Surrogate-model predictions

| crystal | method | remark | work of separation [J/m²] |
|---|---|---|---|
| Pm-3m ErMg (100) grown on P-3m1 SrMg2As2 (0001) | surrogate r2SCAN+rVV10 | this method failed a lab check: work of separation | 1.52 |
| P-6m2 LiPd (10-10) grown on P4/mbm Hf3Si2 (100) | surrogate r2SCAN+rVV10 | - | 3.82 |
| P63/mmc Hf (10-10) grown on Pnma Rb2ZnCl4 (011) | surrogate r2SCAN+rVV10 | this method failed a lab check: work of separation | 0.87 |
| Pm-3m ZrRu (110) grown on Pbam Y4C5 (110) | surrogate r2SCAN+rVV10 | - | 2.58 |
| Pm-3m YbHg(111) on Pm-3m Pd3Sn(111) | surrogate r2SCAN+rVV10 | - | 2.27 |
| P6/mmm YCu5 (11-21) grown on P6/mmm TiB2 (10-11) | surrogate r2SCAN+rVV10 | - | 3.47 |
| Pnma Ru2Si (100) grown on Pm-3m ScF3 (110) | surrogate r2SCAN+rVV10 | this method failed a lab check: work of separation | 0.61 |
| I4/m Nb21S8 (100) grown on Pnnm RuSb2 (010) | surrogate r2SCAN+rVV10 | this method failed a lab check: work of separation | 2.05 |